ML-r2SCAN+rVV10 gives amorphous Mo93B7 at 2.391 g/cm³ (remark: a learned potential made the glass) a Young's modulus of 206 GPa.
ML-r2SCAN+rVV10 predicts that amorphous Te-Zn (9 at.% Zn, balance Te) (remark: a learned potential made the glass) has a Young's modulus of 20.4 GPa.
ML-r2SCAN+rVV10 predicts that amorphous silicon zirconium bismuth oxide (Si0.37Zr0.35Bi0.28O1.86) (remark: a learned potential made the glass) has a Young's modulus of 75 GPa.
ML-DFT (r2SCAN) predicts that amorphous Co-B-P (15 at.% B and 8 at.% P, balance Co) (remark: a learned potential made the glass; the modulus is about 15% above a fully relaxed glass's) has a Young's modulus of 171 GPa.
ML-r2SCAN+rVV10 predicts that amorphous indium silicon magnesium oxide (In0.75Si0.2Mg0.05O1.575) (remark: a learned potential made the glass) has a Young's modulus of 100 GPa.
ML-r2SCAN+rVV10 predicts that amorphous Ba-Bi-In (21 at.% Bi and 9 at.% In, balance Ba) (remark: a learned potential made the glass) has a Young's modulus of 20.6 GPa.
ML-r2SCAN+rVV10 predicts that amorphous Al57C18H25 at 1.916 g/cm³ (remark: a learned potential made the glass) has a Young's modulus of 91 GPa.
ML-DFT (r2SCAN) predicts that amorphous Fe-Cu-B (12 at.% Cu and 8 at.% B, balance Fe) (remark: a learned potential made the glass; the modulus is about 15% above a fully relaxed glass's) has a Young's modulus of 143 GPa.
ML-r2SCAN+rVV10 predicts that amorphous Se-Zn-Te-Sb (27 at.% Zn, 9 at.% Te and 6 at.% Sb, balance Se) (remark: a learned potential made the glass) has a Young's modulus of 26.3 GPa.
ML-DFT (r2SCAN) gives amorphous Fe66Si32Ti2 (remark: a learned potential made the glass; the modulus is about 15% above a fully relaxed glass's) a Young's modulus of 167 GPa.
ML-r2SCAN+rVV10 gives amorphous Si-H-Co (23 at.% H and 16 at.% Co, balance Si, density 2.381 g/cm³) (remark: a learned potential made the glass) a Young's modulus of 119 GPa.
ML-r2SCAN+rVV10 predicts that amorphous Hf48Y26Ba26 oxynitride with 15% N (remark: a learned potential made the glass) has a Young's modulus of 89 GPa.
ML-r2SCAN+rVV10 predicts that amorphous Ga74Ge26 oxide (remark: a learned potential made the glass) has a Young's modulus of 101 GPa.
ML-DFT (r2SCAN) gives amorphous Hf-Si-Ti (33 at.% Si and 16 at.% Ti, balance Hf) (remark: a learned potential made the glass; the modulus is about 15% above a fully relaxed glass's) a Young's modulus of 144 GPa.
ML-r2SCAN+rVV10 gives amorphous indium niobium aluminum oxide (In0.66Nb0.22Al0.12O1.72) (remark: a learned potential made the glass) a Young's modulus of 105 GPa.
ML-DFT (r2SCAN) predicts that amorphous Co-P-Ta (22 at.% P and 8 at.% Ta, balance Co) (remark: a learned potential made the glass; the modulus is about 15% above a fully relaxed glass's) has a Young's modulus of 176 GPa.
ML-r2SCAN+rVV10 gives amorphous boron germanium zirconium oxide (B0.51Ge0.36Zr0.13O1.745) (remark: a learned potential made the glass) a Young's modulus of 43.5 GPa.
ML-r2SCAN+rVV10 predicts that amorphous Ge-Sn-Zr-O (cation ratio Ge:Sn:Zr = 71:23:6) (remark: a learned potential made the glass) has a Young's modulus of 63 GPa.
ML-r2SCAN+rVV10 predicts that amorphous Se-Ge-S-As (21 at.% Ge, 20 at.% S and 15 at.% As, balance Se) (remark: a learned potential made the glass) has a Young's modulus of 15.0 GPa.
ML-r2SCAN+rVV10 predicts that amorphous bismuth indium zinc germanium oxide (Bi0.5In0.25Zn0.13Ge0.12O1.495) (remark: a learned potential made the glass) has a Young's modulus of 59 GPa.
ML-r2SCAN+rVV10 gives amorphous indium tin gallium hafnium oxide (In0.4Sn0.29Ga0.17Hf0.14O1.715) (remark: a learned potential made the glass) a Young's modulus of 121 GPa.
ML-r2SCAN+rVV10 gives amorphous B-Zr (36 at.% Zr, balance B, density 2.416 g/cm³) (remark: a learned potential made the glass) a Young's modulus of 240 GPa.
ML-r2SCAN+rVV10 gives amorphous Nb49Ta38Ca8Ti5 oxide (remark: a learned potential made the glass) a Young's modulus of 76 GPa.
ML-r2SCAN+rVV10 predicts that amorphous niobium germanium titanium aluminum oxide (Nb0.42Ge0.32Ti0.22Al0.04O2.19) (remark: a learned potential made the glass) has a Young's modulus of 70 GPa.
ML-r2SCAN+rVV10 predicts that amorphous In3Te7 (remark: a learned potential made the glass) has a Young's modulus of 23.8 GPa.
ML-r2SCAN+rVV10 gives amorphous Y-In-Ga-O (cation ratio Y:In:Ga = 43:37:20) (remark: a learned potential made the glass) a Young's modulus of 109 GPa.
ML-r2SCAN+rVV10 predicts that amorphous aluminum zinc indium oxide (Al0.51Zn0.34In0.15O1.33) (remark: a learned potential made the glass) has a Young's modulus of 118 GPa.
ML-r2SCAN+rVV10 gives amorphous Hf-Sc-Y-O (cation ratio Hf:Sc:Y = 82:14:4) (remark: a learned potential made the glass) a Young's modulus of 148 GPa.
ML-r2SCAN+rVV10 predicts that amorphous Ti-Zn-O (cation ratio Ti:Zn = 84:16) (remark: a learned potential made the glass) has a Young's modulus of 120 GPa.
ML-r2SCAN+rVV10 gives amorphous Al-H (16 at.% H, balance Al, density 1.802 g/cm³) (remark: a learned potential made the glass) a Young's modulus of 68 GPa.
ML-r2SCAN+rVV10 gives amorphous Si40Al39Hf11Te10 oxide (remark: a learned potential made the glass) a Young's modulus of 87 GPa.
ML-r2SCAN+rVV10 predicts that amorphous Sb37Ge25Se12Te26 (remark: a learned potential made the glass) has a Young's modulus of 28.6 GPa.